Surrogate-model predictions

With surrogate HSE06, we obtain for the first-neighbour pair formed by a vacancy on the Ga sublattice and As on the Ga sublattice in zinc-blende GaAs a fixed-charge binding energy (q = -2) of 0.97 eV.
Calculations on the first-neighbour pair formed by I on the N sublattice and As occupying one N site in w-AlN with ML-HSE06 yield a stabilization energy of the pair in As_N(+2) + I_N(+2) → As_N–I_N(+4) of -1.08 eV.
Calculations on a complex of Al replacing a Ga atom and a Na interstitial in wurtzite GaN with ML-HSE06 yield a binding energy of the pair in charge state +1 of 0 eV.
With surrogate HSE06, we obtain for migration of interstitial Ru in YOF [R-3m] (rhombohedral, charge 0) a migration enthalpy of 1.95 eV.
Calculations on Be at an interstitial site paired with an interstitial O atom at nearest-neighbour distance in cubic Y2O3 with ML-predicted HSE06 yield a charge-conserving binding energy for Be_i(+2) + O_i(-2) → Be_i–O_i(0) of 1.57 eV.
With ML-estimated HSE06, we obtain for a complex of K in place of one Si atom and substitutional P on the Si sublattice in 3C-SiC (remark: shallow levels aren't counted) a transition level above valence band (+1/0) of 0.49 eV.
With surrogate HSE06, we obtain for K on Hf's site next to Sr on Hf's site in monoclinic HfO2 a binding energy (positive if they attract) (K_Hf(-3) + Sr_Hf(-2) → K_Hf–Sr_Hf(-5)) of -0.85 eV.
Calculations on lutetium in place of one zirconium atom paired with nitrogen on the oxygen site in monoclinic ZrO2 [P21/c] with ML-HSE06 yield a charge-neutral pair binding energy of 1.8 eV.
Calculations on a nearest-neighbor pair of niobium substituting for zinc and fluorine in place of one selenium atom in zinc-blende ZnSe [F-43m] with estimated HSE06 yield a binding energy (attraction positive) for F_Se(+1) + Nb_Zn(0) → F_Se–Nb_Zn(+1) of 0.43 eV.
Calculations on a Cl interstitial beside Mg at a Ti site in anatase TiO2 with surrogate HSE06 yield a E_B (neutral) of 2.13 eV.
With surrogate HSE06, we obtain for As substituting for Ce and I substituting for O on neighbouring sites in ceria (CeO2) [Fm-3m] (remark: shallow levels aren't counted) a transition level for -2/-3 relative to the VBM of 3.51 eV.
With ML-predicted HSE06, we obtain for a nearest-neighbor pair of nitrogen on the oxygen site and a C_Sc substitution in bixbyite Sc2O3 (remark: shallow levels aren't counted) a -2/-4 transition level relative to the CBM (downward) of 0.37 eV.
With ML-estimated HSE06, we obtain for a complex of Ag on the C sublattice and a single Sn atom replacing C at nearest-neighbour separation in C [Fd-3m] (remark: shallow levels aren't counted) a transition level above valence band (-1/-2) of 5.04 eV.
With surrogate r2SCAN, we obtain for K_Zn + V_Zn complex in charge state -3 in ZnO [P63mc] (wurtzite) a kinetic barrier to long-range diffusion of 1.64 eV.
With ML-estimated HSE06, we obtain for the first-neighbour pair formed by a vacancy on the O sublattice and Zn occupying one Mg site in rock-salt MgO a binding energy (positive if they attract) (Zn_Mg(-1) + v_O(0) → Zn_Mg–v_O(-1)) of 0.88 eV.
Calculations on Ti(i) [+1] in orthorhombic Si2N2O with ML-r2SCAN yield an activation energy for migration of 0.74 eV.
Calculations on nickel replacing an indium atom paired with a missing indium atom in In0.5Ga0.5As, with In and Ga in alternate (001) planes (the real alloy is mostly random) with ML-estimated HSE06 yield a binding energy (positive if they attract) (Fermi level at the valence band's top) of 0.36 eV.
Calculations on a complex of a Cu atom occupying a W site and a K_W substitution in tungstenite (WS2) [P63/mmc] with surrogate HSE06 yield a Fermi-level-dependent binding energy at the conduction band's bottom of -0.88 eV.
Calculations on vanadium at an interstitial site next to a substitutional N atom in diamond-cubic Ge [Fd-3m] with ML-HSE06 (remark: shallow levels aren't counted) yield a donor level (0/+) above Ev of 0.25 eV.
With ML-predicted HSE06, we obtain for the nearest-neighbour configuration of one O atom in an interstitial position and a single Cl interstitial in Si-I a binding energy (positive if they attract) (between neutral defects) of 0.65 eV.
Calculations on one F atom in an interstitial position in the first coordination shell of N substituting for O in β-Ga2O3 with estimated HSE06 (remark: shallow levels aren't counted) yield a transition level above valence band (0/-1) of 2.58 eV.
Calculations on a complex of substitutional iron on the tin sublattice and a H_i interstitial in rutile SnO2 [P42/mnm] with ML-estimated HSE06 yield a charge-conserving binding energy for Fe_Sn(0) + H_i(+1) → Fe_Sn–H_i(+1) of 0.23 eV.
Calculations on a complex of nitrogen substituting for oxygen and zinc in place of one silicon atom in α-quartz SiO2 [P3221] with ML-estimated HSE06 yield a reaction energy gain for N_O(-1) + Zn_Si(-2) → N_O–Zn_Si(-3) of -1.99 eV.
With ML-HSE06, we obtain for interstitial W carrying total charge +2 in crystalline InGaZnO4, with Ga and Zn ordered in rows a migration barrier of 1.22 eV.